A fitted model's guesses for possibly hypothetical materials (not calculations):

| Compound | Symmetry | Theory | Remark | Result |
|---|---|---|---|---|
| Si0.55La0.26Sr0.19O0.79N0.59 glass | - | ML-r²SCAN+rVV10 | a learned potential made the glass | modulus of elasticity 93 GPa |
| CuAg2Se3I | Cm | ML-r²SCAN+rVV10 | - | m_h* 0.81 m_0 |
| CoAl2O4(100) covered by YAg(100) | - | ML-r²SCAN+rVV10 with HSE06 band edges | this method failed a lab check | Φ_Bn 2.33 eV |
| Sc4Al12Fe3AgRh7 (21-31) surface | P-62m, no. 189 | ML-r²SCAN | - | r²SCAN adsorption energy of H2O -0.87 eV |